Values estimated by a neural network for possibly hypothetical materials.

ML-HSE run on (103)-oriented Ba₂Sn₂SSe₂F₂ surface in I4/mmm, from the bulk band edges finished: VBM depth below vacuum = 3.63 eV
an ML model of the study of adsorption in HSE06 (starting from r2SCAN+rVV10's structures) run on (102)-oriented Be₄ZnTe₅ surface in I4̄ finished: E_ad of S using HSE06 = 0.34 eV
ML-r2SCAN+rVV10 with HSE06 band edges run on Fm3̄m TiC(100) contact on I4̄2m Cu₂CdGeTe₄(001) (remark: this method failed a lab check) finished: n-type barrier height = 0.28 eV
ML-r2SCAN with HSE06's shift run on amorphous 67.5SiO₂·23.2Al₂O₃·9.3Y₂O₃ (remark: a learned potential made the glass; this method failed a lab check) finished: estimated Tauc optical gap = 6.50 eV